Approximate values from a learned model for materials that may not exist (not simulated directly).

crystal	method	remark	Young's modulus [GPa]
amorphous 79BaO–11.3SiO$_2$–7.2ZrO$_2$–2.6Ta$_2$O$_5$ (mol%)	ML-r²SCAN+rVV10	a learned potential made the glass	44.8
amorphous 32.1La$_2$O$_3$–54SiO$_2$–13.9Al$_2$O$_3$ (mol%)	ML-r²SCAN+rVV10	a learned potential made the glass	81
amorphous 65.9ZnO–20.5SnO$_2$–7.4Ga$_2$O$_3$–6.2Al$_2$O$_3$ (mol%)	ML-r²SCAN+rVV10	a learned potential made the glass	109
amorphous Ge25As13Se32Te30	ML-r²SCAN+rVV10	a learned potential made the glass	19.0